Estimates, from a fitted model

# ML-estimated lattice constant a [Å]; ML-estimated Debye temperature θ_D [kelvin]; ML-estimated Young modulus [GPa]; ML-estimated nanoindentation hardness [GPa]
Bi5Cl12Ni3 (R3c): 8.7, 160, 28.2, 1.2
CsB3O2CH2 (P-421m): 10.1, 270, 29.5, 3.9
CsS0.2Cl0.8O3 (P63mc): 7.8, 180, 19.0, 0.9
Tl4BaTe3 (P4/ncc): 8.8, 120, 35.8, 1.0
SrNi3N (Pm-3m): 4.18, 290, 136, 5.8
AgTi1.72Fe0.28S4 (Fd-3m): 10.4, 290, 69, 2.8
LiBe2Ag2F7 (P-421m): 7.1, 300, 46.6, 2.7
YbAgP (P63/mmc): 4.29, 240, 101, 3.3
Tl2SnAu (F-43m): 6.03, 110, 30.6, 0.75
HoGeCu4 (F-43m): 6.7, 320, 133, 4.1
Zr2AgC (P63/mmc): 3.33, 330, 147, 5.5
Ta2NbO6 (P42/mnm): 5.96, 500, 264, 11
Na3BiCl6 (P-31c): 8.4, 190, 21.6, 0.63
CaFe2 (Fd-3m): 7.2, 330, 93, 4.2
Al3Te (Pm-3n): 6.00, 290, 63, 2.2
Nb0.74As0.26Se2 (P63/mmc): 4.87, 230, 68, 3.2
CaCeO3 (Pm-3m): 4.73, 450, 157, 6.6
Tb5Al3 (I4/mcm): 8.8, 230, 77, 3.3
Mn2VFeO6 (R3): 6.5, 460, 125, 6.3
AlZnSbO (P4/nmm): 3.95, 270, 67, 4.0
Zr0.92Sm0.08C (Fm-3m): 6.01, 660, 364, 24
Cs3InF6 (I4/mmm): 8.9, 180, 30.2, 1.3
In2NiSe4 (Fd-3m): 7.4, 180, 45.5, 2.2
HfBr3 (P63/mcm): 7.1, 130, 25.1, 1.3
TbSAl3 (I4mm): 4.34, 370, 112, 4.4
SiWSe (P4/nmm): 3.42, 310, 148, 6.8
Er16Au3In10 (P-62m): 9.7, 210, 91, 2.7
CoAsO (P213): 5.44, 510, 262, 14
HoKAg2P2O8 (P-3m1): 6.4, 330, 80, 3.6
Ba8Ga9.63Si27Ge9.37 (Pm-3n): 9.9, 330, 96, 5.7
Zr6Al12Ga4Ni7 (Fm-3m): 9.1, 460, 217, 8
Sr2TmH6Ru (Fm-3m): 7.7, 350, 101, 4.6